Surrogate-model predictions

compound, symmetry, system, functional, remark, result
3C-SiC, F-43m, Sb on Si's site next to interstitial N, ML-HSE06 hybrid DFT, -, binding energy (positive if they attract) (Fermi level at the conduction band's bottom) 0.5 eV
wurtzite BeO, P63mc, B on Be's site next to W on Be's site, surrogate HSE06 hybrid DFT, shallow levels aren't counted, transition level above valence band (+1/-1) 6.75 eV
corundum (Al2O3), -, substitutional N impurity at the O site neighboring a substitutional As impurity at the Al site (N_O–As_Al), surrogate HSE06 hybrid DFT, -, binding energy (positive if they attract) (As_Al(+1) + N_O(-1) → As_Al–N_O(0)) 1.66 eV
polar orthorhombic HfO2, -, "interstitial Cr (Cr_i) diffusion, singly positive", surrogate r2SCAN meta-GGA, -, migration barrier 2.65 eV
diamond cubic Si, Fd-3m, Pd on Si's site next to S on Si's site, ML-estimated HSE06 hybrid DFT, -, binding energy (positive if they attract) (Pd_Si(0) + S_Si(+1) → Pd_Si–S_Si(+1)) 1.54 eV
anatase TiO2, -, substitutional Na impurity at the Ti site neighboring a substitutional In impurity at the Ti site (Na_Ti–In_Ti), ML-HSE06 hybrid DFT, shallow levels aren't counted, transition level below conduction band (+1/0) 2.87 eV
monoclinic ZrO2, -, "interstitial Ti (Ti_i) diffusion, net charge 0", ML-estimated r2SCAN meta-GGA, -, migration barrier 2.58 eV
rhombohedral LaAlO3, "R-3c, No. 167", substitutional Sr impurity at the La site neighboring a substitutional Cl impurity at the O site (Sr_La–Cl_O), ML-predicted HSE06 hybrid DFT, -, binding energy (positive if they attract) (Cl_O(+1) + Sr_La(0) → Cl_O–Sr_La(+1)) 0.32 eV
hexagonal BN, -, substitutional Y impurity at the B site neighboring a substitutional La impurity at the B site (Y_B–La_B), ML-predicted HSE06 hybrid DFT, shallow levels aren't counted, transition level below conduction band (+1/0) 3.81 eV
wurtzite ZnO, "P63mc, No. 186", substitutional Sn impurity at the Zn site neighboring a substitutional Nb impurity at the Zn site (Sn_Zn–Nb_Zn), estimated HSE06 hybrid DFT, -, binding energy (positive if they attract) (Nb_Zn(+2) + Sn_Zn(+2) → Nb_Zn–Sn_Zn(+4)) -1.56 eV
tetragonal HfSiO4, "I41/amd, No. 141", substitutional Sr impurity at the Si site neighboring a substitutional Ga impurity at the O site (Sr_Si–Ga_O), ML-predicted HSE06 hybrid DFT, shallow levels aren't counted, transition level below conduction band (+1/-1) 3.62 eV
α-quartz SiO2, -, substitutional Se impurity at the O site neighboring a substitutional N impurity at the O site (Se_O–N_O), ML-HSE06 hybrid DFT, -, binding energy (positive if they attract) (N_O(-1) + Se_O(0) → N_O–Se_O(-1)) 0.18 eV
zinc blende InP, "F-43m, No. 216", interstitial Fe neighboring a substitutional Mg impurity at the In site (Fe_i–Mg_In), surrogate HSE06 hybrid DFT, -, binding energy (positive if they attract) (Mg_In(-1) + Fe_i(0) → Mg_In–Fe_i(-1)) 0.2 eV
HfZrO4, Pc, "C on Hf's site next to Se on O's site, an ordered alloy", ML-estimated HSE06 hybrid DFT, -, binding energy (positive if they attract) (Fermi level at the conduction band's bottom) 2.04 eV
wurtzite AlN, -, substitutional Zr impurity at the Al site neighboring a substitutional O impurity at the N site (Zr_Al–O_N), ML-estimated HSE06 hybrid DFT, -, binding energy (positive if they attract) (O_N(+1) + Zr_Al(0) → O_N–Zr_Al(+1)) 0.37 eV
α-GaN, -, N self-interstitial neighboring a substitutional Ca impurity at the Ga site (N_i–Ca_Ga), ML-HSE06 hybrid DFT, -, binding energy (positive if they attract) (Ca_Ga(0) + N_i(+1) → Ca_Ga–N_i(+1)) 1.38 eV
cubic diamond (C), -, interstitial Cr neighboring a C self-interstitial (Cr_i–C_i), surrogate HSE06 hybrid DFT, -, binding energy (positive if they attract) (Fermi level at mid-gap) 4.44 eV
rutile GeO2, -, interstitial Mn neighboring a vacant O site (Mn_i–Va_O), ML-HSE06 hybrid DFT, -, binding energy (positive if they attract) (v_O(+2) + Mn_i(+1) → v_O–Mn_i(+3)) 0.46 eV
tetragonal SrTiO3, -, "diffusion of O-site F via O vacancies, singly positive", estimated r2SCAN meta-GGA, -, migration barrier 1.66 eV
monoclinic Ga2O3, -, interstitial Li neighboring interstitial Li (Li_i–Li_i), surrogate HSE06 hybrid DFT, -, binding energy (positive if they attract) (Fermi level at the host's own trapped hole's level) -0.19 eV
TaN, P-6m2, "vanadium migration by the vacancy mechanism, WC-type, on N's site, paired with a vacancy of N", ML-estimated r2SCAN meta-GGA, -, migration barrier 4.78 eV
diamond-cubic Ge, "Fd-3m, No. 227", interstitial Mn neighboring N at a substitutional site (Mn_i–N_Ge), estimated HSE06 hybrid DFT, -, binding energy (positive if they attract) (N_Ge(0) + Mn_i(+1) → N_Ge–Mn_i(+1)) 1.73 eV
ZB GaAs, -, interstitial Na neighboring a substitutional O impurity at the As site (Na_i–O_As), surrogate HSE06 hybrid DFT, shallow levels aren't counted, transition level below conduction band (+2/0) 0.89 eV